Output of a DFT surrogate for known or invented materials (not first-principles results)

TlAsS<sub>2</sub> [P-1, No. 2], neutral Tl vacancy, thallium chemical potential at its upper limit
functional: ML-r2SCAN+rVV10
formation enthalpy: 1.82 eV

CsSc<sub>2</sub>CuTe<sub>2</sub>S<sub>2</sub> [P3m1, No. 156], neutral Te vacancy, tellurium chemical potential at its upper limit
functional: ML-r2SCAN+rVV10
formation enthalpy: 2.29 eV

NiGaBO4 [Pnma], neutral O vacancy, O-rich
functional: ML-r2SCAN+U
formation enthalpy: 5.69 eV

Mg2Ag5Al5 [Pmmm], neutral Al vacancy, Al-rich
functional: ML-r2SCAN meta-GGA
formation enthalpy: 0.52 eV

Li<sub>3</sub>Cu<sub>3</sub>Ag [P-6m2, No. 187], neutral Ag vacancy, silver chemical potential at its upper limit
functional: ML-r2SCAN meta-GGA
formation enthalpy: 0.84 eV

CaPt<sub>3</sub>Te<sub>6</sub> [P-31m, No. 162], neutral Ca vacancy, calcium chemical potential at its upper limit
functional: ML-r2SCAN meta-GGA
formation enthalpy: 3.84 eV

Ti<sub>5</sub>Al<sub>3</sub>C [P6<sub>3</sub>/mcm, No. 193], neutral Al vacancy, aluminum chemical potential at its upper limit
functional: ML-r2SCAN meta-GGA
formation enthalpy: 2.60 eV

DyPtSi [Pnma, No. 62], neutral Pt vacancy, platinum chemical potential at its upper limit
functional: ML-r2SCAN meta-GGA
formation enthalpy: 3.24 eV

InCuHfSe<sub>3</sub> [Pnma, No. 62], neutral Se vacancy, selenium chemical potential at its upper limit
functional: ML-r2SCAN+rVV10
formation enthalpy: 2.86 eV

magnesium molybdate (MgMoO<sub>4</sub>) [P2/c, No. 13], neutral O vacancy, oxygen chemical potential at its upper limit
functional: ML-r2SCAN+U
formation enthalpy: 4.31 eV

Y<sub>2</sub>VOs<sub>3</sub>Si<sub>4</sub> [P4<sub>2</sub>/nnm, No. 134], neutral vanadium vacancy, vanadium chemical potential at its upper limit
functional: ML-r2SCAN meta-GGA
formation enthalpy: 2.12 eV

Nb<sub>3</sub>Co<sub>4</sub> [Cmcm, No. 63], neutral Co vacancy, cobalt chemical potential at its upper limit
functional: ML-r2SCAN meta-GGA
formation enthalpy: 1.66 eV